| Formula | Symmetry | System | Theory | Remark | Formation energy E_f of the defect with charge -1 for a Fermi level at the top of the valence band [eV] |
|---|---|---|---|---|---|
| Be2CdZnS4 | I-42m | Zn-site vacancy (V_Zn), in the growth that favours it most | ML-r²SCAN with HSE06 band edges | further charges may be stable | 3.1 |
| BaGeTeO6 | P-6c2 | B on O's site, in the growth that favours it most | ML-r²SCAN with HSE06 band edges | further charges may be stable | 9.7 |
| Zn2TeSe | I-42d | Cr on Zn's site, in the growth that favours it most | ML-r²SCAN+rVV10 with HSE06 band edges | further charges may be stable | 2.5 |
| AgMg2InS4 | I-42m | Gd at the Mg position (Gd_Mg), in the growth that favours it most | ML-r²SCAN with HSE06 band edges | further charges may be stable | 5.2 |
| Mg3La14O24 | Cm | N at the O position (N_O), in the growth that favours it most | ML-r²SCAN with HSE06 band edges | further charges may be stable | 3.6 |
| silver antimony diselenide | C2/c | native Se interstitial (Se_i), in the growth that favours it most | ML-r²SCAN with HSE06 band edges | further charges may be stable | 2.1 |
| ordered CdTe0.25S0.75 | Pmn21 | native S interstitial (S_i), in the growth that favours it most | ML-r²SCAN+rVV10 with HSE06 band edges | further charges may be stable | 3.8 |
| ullmannite-type BiIrSe | - | F at the Se position (F_Se), in the growth that favours it most | ML-r²SCAN with HSE06 band edges | further charges may be stable | 3.7 |
| ordered Ga0.25Al0.75P | P-43m | Gd at the Al position (Gd_Al), in the growth that favours it most | ML-r²SCAN with HSE06 band edges | further charges may be stable | 5.0 |
| ZnCd3Te4 | P-4m2 | Cd vacancy, in the growth that favours it most | ML-r²SCAN+rVV10 with HSE06 band edges | further charges may be stable | 2.0 |
| scheelite zirconium orthogermanate | - | N at the O position (N_O), in the growth that favours it most | ML-r²SCAN with HSE06 band edges | further charges may be stable | 5.4 |
| Ca2Mg3HgSe6 | P-3m1 | Se-site vacancy (V_Se), in the growth that favours it most | ML-r²SCAN with HSE06 band edges | further charges may be stable | 3.6 |
| YGG | Ia-3d | Cl at the O position (Cl_O), in the growth that favours it most | ML-r²SCAN with HSE06 band edges | further charges may be stable | 8.7 |
| calcium metagermanate garnet | - | N at the O position (N_O), in the growth that favours it most | ML-r²SCAN with HSE06 band edges | further charges may be stable | 5.3 |
| yttrium(III) nitride | Fm-3m | C at the N position (C_N), in the growth that favours it most | ML-r²SCAN with HSE06 band edges | further charges may be stable | 1.9 |
| calcium magnesium dicarbonate | R-3 | O-site vacancy (V_O), in the growth that favours it most | ML-r²SCAN with HSE06 band edges | further charges may be stable | 8.3 |